# Surrogate-model predictions for real and hypothetical materials (not first-principles results)

tetragonal SrWO4(101) on top of chalcopyrite AgAlTe2(101) by ML-r²SCAN+rVV10 with HSE06 band edges => valence band offset E_v(SrWO4) − E_v(AgAlTe2) -3.12 eV
cubic AlP(100) on top of cubic BeS(110) by ML-r²SCAN+rVV10 with HSE06 band edges => valence band offset E_v(AlP) − E_v(BeS) 1.03 eV
rhombohedral Sb2Te3(0001) on top of cubic ZnSe2(110) by ML-r²SCAN+rVV10 with HSE06 band edges => valence band offset E_v(Sb2Te3) − E_v(ZnSe2) 0.33 eV
layered antiperovskite Na4OI2(001) on top of cubic Si(100), lattice match 3 by ML-r²SCAN+rVV10 with HSE06 band edges => valence band offset E_v(Na4OI2) − E_v(Si) -1.23 eV
hexagonal MoTe2(0001) on top of trigonal AlPO4(10-10) by ML-r²SCAN+rVV10 with HSE06 band edges => valence band offset E_v(MoTe2) − E_v(AlPO4) 5.52 eV
monoclinic GaTe(20-1) on top of tetragonal AlInP2(001) [zincblende (100)] by ML-r²SCAN+rVV10 with HSE06 band edges => valence band offset E_v(GaTe) − E_v(AlInP2) -0.29 eV
cubic RbBr(110) on top of tetragonal ZnGa2Se4(100) by ML-r²SCAN+rVV10 with HSE06 band edges => valence band offset E_v(RbBr) − E_v(ZnGa2Se4) 0.09 eV
R-3m GeSb2Te4(0001) on P21/c CaTiSiO5(100) by ML-r²SCAN+rVV10 with HSE06 band edges => valence band offset E_v(GeSb2Te4) − E_v(CaTiSiO5) 3.55 eV
Fm-3m PbTe(110) on F-43m GaSb(110) by ML-r²SCAN+rVV10 with HSE06 band edges => valence band offset E_v(PbTe) − E_v(GaSb) -0.63 eV
rhombohedral NaScO2(0001) on top of cubic GaN(110) by ML-r²SCAN+rVV10 with HSE06 band edges => valence band offset E_v(NaScO2) − E_v(GaN) 0.73 eV
orthorhombic GeSe(100) on top of rhombohedral Bi2Se3(0001) by ML-r²SCAN+rVV10 with HSE06 band edges => valence band offset E_v(GeSe) − E_v(Bi2Se3) 0.81 eV
I4/mmm Ba2ZnN2(001) on P42/mnm SnO2(100) by ML-r²SCAN+rVV10 with HSE06 band edges => valence band offset E_v(Ba2ZnN2) − E_v(SnO2) 3.09 eV